formula; space group; case; method; remark; result
amorphous Ge29Te60Se11; -; -; ML-r2SCAN+rVV10; a learned potential made the glass; energy of formation ΔE_f 0.03 eV per atom
LuAuO2 (0001) surface; No. 166; from the bulk band edges; ML-DFT-r2SCAN; -; ionisation energy 4.92 eV
CsNO3; R-3c; -; ML-DFT-r2SCAN; -; optical dielectric constant calculated with r2SCAN 2.31
In0.3125Al0.5Ga0.1875N–AlxGa1−xN (x = 0.6875) heterointerface, pseudomorphic on GaN(0001); -; -; ML-HSE06 + spin-orbit coupling; this method failed a lab check; conduction band offset of the second layer with respect to the first layer 1.21 eV
Pm-3m FeCo(110) on Fm-3m Li2Te(110); -; -; ML-r2SCAN+rVV10 with HSE06 band edges; this method failed a lab check; Schottky barrier Φ_n 0.77 eV
a-Sn–Ag–Te–Se (35 at.% Sn, 5 at.% Ag, 36 at.% Te and 24 at.% Se); -; -; ML-r2SCAN+rVV10; a learned potential made the glass; energy of formation ΔE_f -0.13 eV per atom
Na2AgAsO4; No. 31; -; an ML model of a calculation of effective masses (r2SCAN on HSE06's structure, without spin-orbit coupling); -; average hole effective mass 4.7 m_0
Cd5Te3S2; No. 119; Cd_i defect; ML-DD-RSH-CAM; further charges may be stable; donor level (+/0) above E_v 1.64 eV